Estimates from a network trained on simulations (not simulated directly):

ML-r2SCAN with HSE06 band edges run on ordered Mg₀.₂₅Zn₀.₇₅Se (P4̄3m, No. 215), aluminum substitutional on magnesium, in the growth limit that most favours this defect (remark: further charges may be stable) finished: formation energy with Fermi level in mid gap = -0.51 eV
ML-r2SCAN with HSE06 band edges run on ScTaI₄ (Pnc2, No. 30), vacant scandium site, in the growth limit that most favours this defect (remark: further charges may be stable) finished: formation energy with Fermi level in mid gap = 0.68 eV
ML-r2SCAN+rVV10 with HSE06 band edges run on AgCd₂GaSe₄ (I4̄2m, No. 121), interstitial carbon, in the growth limit that most favours this defect (remark: further charges may be stable) finished: formation energy with Fermi level in mid gap = 4.72 eV
ML-r2SCAN with HSE06 band edges run on MgP₂ (P4₃2₁2, No. 96), carbon substitutional on phosphorus, in the growth limit that most favours this defect (remark: further charges may be stable) finished: formation energy with Fermi level in mid gap = 2.33 eV
ML-r2SCAN with HSE06 band edges run on magnesium boronitride (Mg₃BN₃) (P4/mmm, No. 123), dysprosium substitutional on magnesium, in the growth limit that most favours this defect (remark: further charges may be stable) finished: formation energy with Fermi level in mid gap = 0.34 eV
ML-r2SCAN with HSE06 band edges run on CsY₂CuS₄ (Cmcm, No. 63), lanthanum substitutional on cesium, in the growth limit that most favours this defect (remark: further charges may be stable) finished: formation energy with Fermi level in mid gap = 1.08 eV
an ML model of the study of a defect (r2SCAN+rVV10, against HSE06's band edges) run on AgP₁₅ (P1̄, No. 2), boron substitutional on phosphorus (remark: further charges may be stable) finished: defect's formation energy in mid-gap, under the growth that favours it = 2.15 eV
ML-r2SCAN with HSE06 band edges run on In₆WO₁₂ (R3̄, No. 148), scandium substitutional on indium, in the growth limit that most favours this defect (remark: further charges may be stable) finished: formation energy with Fermi level in mid gap = 0.23 eV
ML-r2SCAN with HSE06 band edges run on ZnP4 (P41212), S on P's site, in the growth that favours it most (remark: further charges may be stable) finished: formation energy with Fermi level in mid gap = 1.12 eV
ML-r2SCAN+rVV10 with HSE06 band edges run on MgCdSn₂As₄ (I4̄, No. 82), antimony substitutional on tin, in the growth limit that most favours this defect (remark: further charges may be stable) finished: formation energy with Fermi level in mid gap = 0.50 eV
ML-r2SCAN with HSE06 band edges run on C7H9ClN4O (P-1), C vacancy, in the growth that favours it most (remark: further charges may be stable) finished: formation energy with Fermi level in mid gap = 0.69 eV
ML-r2SCAN with HSE06 band edges run on NASICON-type NaHf₂(AsO₄)₃, scandium substitutional on hafnium, in the growth limit that most favours this defect (remark: further charges may be stable) finished: formation energy with Fermi level in mid gap = 0.29 eV
an ML model of the study of a defect (r2SCAN, against HSE06's band edges) run on Ru2SeS3 (P21), F on Se's site (remark: further charges may be stable) finished: defect's formation energy in mid-gap, under the growth that favours it = 1.35 eV
ML-r2SCAN with HSE06 band edges run on Hg₂ZnS₃ (Cmc2₁, No. 36), lithium substitutional on mercury, in the growth limit that most favours this defect (remark: further charges may be stable) finished: formation energy with Fermi level in mid gap = 0.21 eV
ML-r2SCAN with HSE06 band edges run on AlIrSe₃ (Pnma, No. 62), aluminum antisite on the iridium site, in the growth limit that most favours this defect (remark: further charges may be stable) finished: formation energy with Fermi level in mid gap = 0.51 eV
ML-r2SCAN with HSE06 band edges run on Ba₂YAg₅S₆ (C2/m, No. 12), barium antisite on the yttrium site, in the growth limit that most favours this defect (remark: further charges may be stable) finished: formation energy with Fermi level in mid gap = 0.21 eV